formula & theory & electron barrier [eV] \\
\hline
film of Ag(111) on Nb2O5(110) & ML-r2SCAN+rVV10 with HSE06 band edges & 1.27 \\
film of CuAu(101) on SrO(001) & ML-r2SCAN+rVV10 with HSE06 band edges & 2.77 \\
film of Na(110) on CaTiO3(100) & ML-r2SCAN+rVV10 with HSE06 band edges & -0.09 \\
film of Ba(110) on SrF2(111) & ML-r2SCAN+rVV10 with HSE06 band edges & 1.20 \\
Tl(0001) on Nb2O5(111) (B-type pentoxide structure) & ML-r2SCAN+rVV10 with HSE06 band edges & 0.50 \\
film of Rh(001) on BaWO4(001) & ML-r2SCAN+rVV10 with HSE06 band edges & 2.35 \\
Bi(0001) on BaF2(110) (fluorite structure) & ML-r2SCAN+rVV10 with HSE06 band edges & 4.61 \\
film of CuAu(101) on ZnF2(100) & ML-r2SCAN+rVV10 with HSE06 band edges & 1.44 \\
In(101) on Ga2O3(010) (β-gallia structure) & ML-r2SCAN+rVV10 with HSE06 band edges & 0.99 \\
film of CuPd(110) on TiO2-terminated BaTiO3(001) & ML-r2SCAN+rVV10 with HSE06 band edges & 0.25 \\
Sr(111) on Sn-ended SrSnO3(010) (orthorhombic perovskite structure) & ML-r2SCAN+rVV10 with HSE06 band edges & -0.21 \\
film of Tl(0001) on ZrO2-terminated BaZrO3(001) & ML-r2SCAN+rVV10 with HSE06 band edges & 1.48 \\